At the ML-r²SCAN+rVV10 level, amorphous SiAlCaOx (Si:Al:Ca = 60:26:14) (remark: a learned potential made the glass) shows a per-atom formation energy of -3.1 eV atom⁻¹.
According to ML-r²SCAN+rVV10, amorphous ZrWOx (Zr:W = 62:38) (remark: a learned potential made the glass) has a per-atom formation energy of -3.0 eV atom⁻¹.
According to ML-r²SCAN+rVV10, amorphous Cr77Si23 oxide (remark: a learned potential made the glass) has a per-atom formation energy of -2.2 eV atom⁻¹.
According to ML-r²SCAN+rVV10, amorphous La-Al-O-N (cation ratio La:Al = 65:35, N/(N+O) = 0.45) (remark: a learned potential made the glass) has a per-atom formation energy of -2.5 eV atom⁻¹.
At the ML-r2SCAN level, amorphous Mo–La–Si–B (48 at.% Mo, 11 at.% La, 24 at.% Si and 17 at.% B) (remark: a learned potential made the glass) shows a per-atom formation energy of -0.1 eV atom⁻¹.
According to ML-r²SCAN+rVV10, amorphous Se54La46 oxynitride with 27% N (remark: a learned potential made the glass) has a per-atom formation energy of -2.1 eV atom⁻¹.
According to ML-r²SCAN+rVV10, amorphous Pb65Sr26Zr9 oxide (remark: a learned potential made the glass) has a per-atom formation energy of -1.9 eV atom⁻¹.
At the ML-r²SCAN+rVV10 level, amorphous Si-Zr-O-N (cation ratio Si:Zr = 76:24, N/(N+O) = 0.79) (remark: a learned potential made the glass) shows a per-atom formation energy of -1.6 eV atom⁻¹.
At the ML-r²SCAN+rVV10 level, amorphous SiN (atomic ratio Si:N = 55:45, mass density 2.645 g cm⁻³) (remark: a learned potential made the glass) shows a per-atom formation energy of -0.7 eV atom⁻¹.
At the ML-r²SCAN+rVV10 level, amorphous Sn-Zn-In-O (cation ratio Sn:Zn:In = 51:34:15) (remark: a learned potential made the glass) shows a per-atom formation energy of -1.7 eV atom⁻¹.
At the ML-r²SCAN+rVV10 level, amorphous Sn–Ge–Te (7 at.% Sn, 22 at.% Ge and 71 at.% Te) (remark: a learned potential made the glass) shows a per-atom formation energy of 0.0 eV atom⁻¹.
According to ML-r²SCAN+rVV10, amorphous In–Ge–Sb–Te (40 at.% In, 26 at.% Ge, 14 at.% Sb and 20 at.% Te) (remark: a learned potential made the glass) has a per-atom formation energy of -0.1 eV atom⁻¹.
According to ML-r²SCAN+rVV10, amorphous B-Al-Si-O-N (cation ratio B:Al:Si = 74:20:6, N/(N+O) = 0.18) (remark: a learned potential made the glass) has a per-atom formation energy of -2.3 eV atom⁻¹.
At the ML-r²SCAN+rVV10 level, amorphous Ti53Nb34Ta8La5 oxide (remark: a learned potential made the glass) shows a per-atom formation energy of -3.1 eV atom⁻¹.
According to ML-r²SCAN+rVV10, amorphous Al–C (42 at.% Al and 58 at.% C, mass density 2.861 g cm⁻³) (remark: a learned potential made the glass) has a per-atom formation energy of 0.3 eV atom⁻¹.
According to ML-r²SCAN+rVV10, amorphous NbTaTiSiOx (Nb:Ta:Ti:Si = 42:27:22:9) (remark: a learned potential made the glass) has a per-atom formation energy of -3.0 eV atom⁻¹.
At the ML-r²SCAN+rVV10 level, amorphous As–Sb–Se (18 at.% As, 4 at.% Sb and 78 at.% Se) (remark: a learned potential made the glass) shows a per-atom formation energy of 0.0 eV atom⁻¹.
At the ML-r²SCAN+rVV10 level, amorphous Al54B38Te8 oxide (remark: a learned potential made the glass) shows a per-atom formation energy of -2.7 eV atom⁻¹.
At the ML-r²SCAN+rVV10 level, amorphous La65Hf35 oxide (remark: a learned potential made the glass) shows a per-atom formation energy of -3.7 eV atom⁻¹.
At the ML-r²SCAN+rVV10 level, amorphous In-B-Al-O-N (cation ratio In:B:Al = 86:8:6, N/(N+O) = 0.23) (remark: a learned potential made the glass) shows a per-atom formation energy of -1.6 eV atom⁻¹.
According to ML-r²SCAN+rVV10, amorphous Hf81Ni16Ge3 oxide (remark: a learned potential made the glass) has a per-atom formation energy of -3.5 eV atom⁻¹.
According to ML-r²SCAN+rVV10, amorphous ZnHfGePOx (Zn:Hf:Ge:P = 35:32:22:11) (remark: a learned potential made the glass) has a per-atom formation energy of -2.5 eV atom⁻¹.
According to ML-r²SCAN+rVV10, amorphous Ta91Nb9 oxide (remark: a learned potential made the glass) has a per-atom formation energy of -3.0 eV atom⁻¹.
According to ML-r²SCAN+rVV10, amorphous SiB (atomic ratio Si:B = 13:87, mass density 2.745 g cm⁻³) (remark: a learned potential made the glass) has a per-atom formation energy of 0.3 eV atom⁻¹.
At the ML-r²SCAN+rVV10 level, amorphous Zn67Sn21Pb12 oxide (remark: a learned potential made the glass) shows a per-atom formation energy of -1.6 eV atom⁻¹.
According to ML-r²SCAN+rVV10, amorphous In–Ge–Sb–B (60 at.% In, 21 at.% Ge, 12 at.% Sb and 7 at.% B) (remark: a learned potential made the glass) has a per-atom formation energy of 0.1 eV atom⁻¹.
At the ML-r²SCAN+rVV10 level, amorphous Sb–Te–Se–S (24 at.% Sb, 18 at.% Te, 17 at.% Se and 41 at.% S) (remark: a learned potential made the glass) shows a per-atom formation energy of -0.1 eV atom⁻¹.
According to ML-r²SCAN+rVV10, amorphous Si-Y-Ti-O-N (cation ratio Si:Y:Ti = 39:34:27, N/(N+O) = 0.42) (remark: a learned potential made the glass) has a per-atom formation energy of -2.6 eV atom⁻¹.
At the ML-r²SCAN+rVV10 level, amorphous ZrTiSrSiOx (Zr:Ti:Sr:Si = 30:25:25:20) (remark: a learned potential made the glass) shows a per-atom formation energy of -3.4 eV atom⁻¹.
According to ML-r²SCAN+rVV10, amorphous Nb–Co–N–H (57 at.% Nb, 12 at.% Co, 18 at.% N and 13 at.% H, mass density 2.636 g cm⁻³) (remark: a learned potential made the glass) has a per-atom formation energy of -0.2 eV atom⁻¹.
According to ML-r²SCAN+rVV10, amorphous Si88Nb12 oxynitride with 59% N (remark: a learned potential made the glass) has a per-atom formation energy of -1.7 eV atom⁻¹.
At the ML-r²SCAN+rVV10 level, amorphous Ti65La21B14 oxynitride with 50% N (remark: a learned potential made the glass) shows a per-atom formation energy of -2.4 eV atom⁻¹.